# Surrogate-model predictions for known or invented materials (not calculations)

Formula & Method & Remark & Result \\
\hline
Pnma GdScO3(100) on Fd-3m Bi2Sn2O7(110) & ML-r2SCAN+rVV10 with HSE06 band edges & 4f levels left out & valence band offset (GdScO3 relative to Bi2Sn2O7) -0.36 eV \\
WSe2(0001)/cubic ZnS(110) interface & ML-r2SCAN+rVV10 with HSE06 band edges & - & valence band offset (WSe2 relative to ZnS) 1.67 eV \\
P63/mmc WS2(0001) on Cmcm InI(010) & ML-r2SCAN+rVV10 with HSE06 band edges & - & valence band offset (WS2 relative to InI) -0.77 eV \\
KLaO2(0001)/GaPO4(0001) interface & ML-r2SCAN+rVV10 with HSE06 band edges & - & valence band offset (KLaO2 relative to GaPO4) 2.09 eV \\
InAs(100)/CuScO2(10-10) interface & ML-r2SCAN+rVV10 with HSE06 band edges & - & valence band offset (InAs relative to CuScO2) 1.61 eV \\
Mg2NF(001)/LaNbO4(22-1) interface, fit 2 & ML-r2SCAN+rVV10 with HSE06 band edges & - & valence band offset (Mg2NF relative to LaNbO4) 2.29 eV \\
Fm-3m MgO(100) on Pnma Bi2S3(100), fit 2 & ML-r2SCAN+rVV10 with HSE06 band edges & - & valence band offset (MgO relative to Bi2S3) -0.49 eV \\
K3OI(100)/InGaO3(10-12) interface & ML-r2SCAN+rVV10 with HSE06 band edges & - & valence band offset (K3OI relative to InGaO3) 2.04 eV \\
MgBe2N2(10-11)/GaP(110) interface & ML-r2SCAN+rVV10 with HSE06 band edges & - & valence band offset (MgBe2N2 relative to GaP) -0.02 eV \\
MgF2(100)/KAgO(110) interface & ML-r2SCAN+rVV10 with HSE06 band edges & - & valence band offset (MgF2 relative to KAgO) -5.56 eV \\
Pm-3m PbTiO3(110) on I41/a CaWO4(001) & ML-r2SCAN+rVV10 with HSE06 band edges & - & valence band offset (PbTiO3 relative to CaWO4) 2.01 eV \\
Bi2Al4O9(100)/MgF2(110) interface & ML-r2SCAN+rVV10 with HSE06 band edges & - & valence band offset (Bi2Al4O9 relative to MgF2) 5.16 eV \\